Within ML-r²SCAN+rVV10, Mg3SiHg6Se11 (I4/m) is found to have a m_h of 1.18 m₀.